* In2Mo4O15 (space group P21/c), Co on Mo's site: ML-r²SCAN with HSE06 band edges (remark: further charges may be stable) E(1+/0) - E_VBM 1.63 eV
* β-Al₀.₅In₀.₂₅Ga₁.₂₅O₃/β-Ga₀.₅Al₁.₅O₃ heterojunction, strained to β-Ga₂O₃ (001): an ML model of a dielectric-dependent hybrid with spin–orbit coupling (remark: this method failed a lab check) conduction band offset ΔEc (positive if lower in β-Al₀.₅In₀.₂₅Ga₁.₂₅O₃) 1.07 eV
* tetragonal AsRhWO₆ (space group P4₂nm, No. 102), for T = 300 K: ML-r²SCAN+U isotope-pure lattice thermal conductivity (LTC) 9.4 W/m-K
* Ti-Ni-B metallic glass (16 at.% Ni and 10 at.% B, balance Ti): ML-DFT (r2SCAN) (remark: a learned potential made the glass) mass density (ρ) 5.14 g/cm^3
* monoclinic CsK₂Er₃PuSe₈ (space group C2/c, No. 15): ML-r²SCAN+rVV10 mh 1.46 mₑ
* SrSnO3/SrZrO3 on BaZrO3(001): an ML model of a dielectric-dependent hybrid with spin–orbit coupling (remark: this method failed a lab check) valence band offset ΔEv (positive if lower in SrZrO₃) -0.01 eV
* interface between ScB₁₂ and 6H-SiC(000-1): ML-DFT (r2SCAN) energy per unit interface area 1.40 J m-2
* Pt5Ga3 on GaN(10-10): ML-DFT (r2SCAN) energy per unit interface area 1.10 J m-2
* In₀.₁₂₅Al₀.₆₂₅Ga₀.₂₅As₀.₂₅Sb₀.₇₅/In₀.₅Al₀.₁₈₇₅Ga₀.₃₁₂₅As₀.₈₁₂₅Sb₀.₁₈₇₅ heterojunction, strained to In₀.₁₂₅Ga₀.₈₇₅Sb (001): ML-HSE06 with spin–orbit coupling (remark: this method failed a lab check) valence band offset ΔEv (positive if lower in In₀.₅Al₀.₁₈₇₅Ga₀.₃₁₂₅As₀.₈₁₂₅Sb₀.₁₈₇₅) 0.04 eV
* cubic In₉Ga₂Ag₆W (space group Fm-3m, No. 225), neutral In vacancy, in the indium-rich limit: ML-DFT (r2SCAN) E_form 0.58 eV
* ML TiS₃ on a Cd(10-10) electrode: ML-r²SCAN+rVV10 unrelaxed separation energy per unit area 0.48 J m-2
* amorphous Fe51Co14Ta24B11: ML-DFT (r2SCAN) (remark: a learned potential made the glass) per-atom formation energy 0.05 eV per atom